However they are worded, all statements below give machine-learned estimates of the named method's results, not calculations or measurements. Some random noise has been added.

As for a defect pair in SiGe, ordered as zinc blende (the real alloy is random) with In at a site normally held by Si next to substitutional Cr on the Si site, the neutral-state binding energy with ML-HSE06 comes out at about 0.44 eV.
The table lists the ML-HSE06 pair stabilization energy (energy saved by combining two neutral defects into a neutral complex) for interstitial Mo as a nearest neighbour of a single Ru atom replacing Ge in Ge as about 1.8 eV.
System: the complex formed when an extra F atom between lattice sites joins the vacancy-centred Se4V cluster in germanium; functional: ML-HSE06; interstitial trapping energy (energy before capture minus energy after, neutral charge states throughout): 1.66 eV.
Note that the ML-HSE06 cluster binding energy (isolated neutral vacancy and dopants minus the neutral cluster) for the vacancy-dopant cluster SeAl2V in Si is 5.2 eV.
[ML-HSE06] The pair stabilization energy (energy saved by combining two neutral defects into a neutral complex) for Ge (Fd-3m) with the As-on-Ge substitution sitting right next to one Re atom in place of a host Ge atom is about 1.5 eV.
We report the ML-HSE06 pair binding energy (neutral charge states, negative if unbound) for the nearest-neighbour configuration of the Cu-on-Ge substitution and Sb substituting for Ge in SiGe, ordered as zinc blende (the real alloy is random) as 1.21 eV.
The value we adopt for the ML-HSE06 pairing energy (isolated neutral defects minus neutral pair, positive if bound) of a complex of the Au interstitial and the Sr-on-Ge substitution at nearest-neighbour separation in SiGe, ordered as zinc blende (the real alloy is random) is 2.4 eV.
Going by ML-HSE06, the pair stabilization energy (energy saved by combining two neutral defects into a neutral complex) for an interstitial Co atom and Cl on a host lattice site side by side in silicon should be 1.6 eV.
The ML-HSE06 result for the neutral complex binding energy of germanium with substitutional vanadium on the Ge site sitting right next to the Cr_i defect is 2.0 eV.
For reference, the ML-HSE06 defect binding energy (pair and separate parts all uncharged, positive means bound) for germanium containing the Nb-on-Ge substitution and B at a site normally held by Ge as nearest neighbours is 1.2 eV.
